compound, symmetry, method, VB1–VB2 splitting in the spin channel of the VBM [eV]
NaUSiO5, C2/c, ML-r2SCAN+U, 0.936
MgFeSn2O6, P1, ML-r2SCAN+U, 1.438
Cs3 Na2 O8 Rb1 Ru2, P-1, ML-r2SCAN+U, 0.008
Ce1 La1 O2 S1, P3m1, ML-r2SCAN, 1.970
Ba2 Ca1 Cu1 F14 Sn2, Cc, ML-r2SCAN+U, 0.004
Rb4Ca8Cr7InF44, I4/mmm, ML-r2SCAN+U, 0.005
As2 Co1 Nb2 O10, P21/c, ML-r2SCAN+U, 0.007
Co1 Mo1 O6 Sr2, P21/c, ML-r2SCAN, 0.003
B4 Cu1 H8 N6 S4, P-1, ML-r2SCAN+rVV10, 0.174
C24H24MnN6S10, P-1, ML-r2SCAN+rVV10, 0.189
C14H28Co3N6O20P4, P-1, ML-r2SCAN+rVV10, 0.051
Ag1 Br4 Cu1, C2/c, ML-r2SCAN+rVV10, 0.005
NiP2O7, P-1, ML-r2SCAN+U, 0.005
Cl8 F32 Fe2 N4 O6 Y14, P-1, ML-r2SCAN+rVV10, 0.050
Ag1 F14 Fe3 K2 O1, P1, ML-r2SCAN+U, 0.212
V3In2RhO9, P-3m1, ML-r2SCAN, 0.008
Co2 Fr2 Pd1 S4, C2/m, ML-r2SCAN, 0.116
Gd3 Mo1 O7, P212121, ML-r2SCAN+U, 0.000
F4 Fe1 Pd1, C2/m, ML-r2SCAN, 0.235
Al19 Cr1 O30, P1, ML-r2SCAN+U, 0.064
Ge2 Mn1 Sc6 Se14, P3, ML-r2SCAN, 0.008
Co5 Mg7 O12, P3m1, ML-r2SCAN+U, 0.003
Mn1 Se3 Zr1, R-3, ML-r2SCAN+rVV10, 0.011
Cu1 H1 O5 Se1 Tl1, P21/m, ML-r2SCAN, 0.008
Ca1 Ce1 Fe1 H6, F-43m, ML-r2SCAN, 0.167
Co1 Ga4 O7, Cmcm, ML-r2SCAN+U, 0.007
O14 P4 Ra1 V2, P-1, ML-r2SCAN+U, 0.041
Ce1 Ga1 O3, P63/mmc, ML-r2SCAN+U, 0.004
Co3BiO8, C2/m, ML-r2SCAN+U+rVV10, 0.076
Li1 Mn1 O4 Rb2, P21/m, ML-r2SCAN+U, 0.003
K2LiCrO4, P21, ML-r2SCAN+U, 0.003
Li4 Mn3 O10 Ti2, P-1, ML-r2SCAN+U, 0.259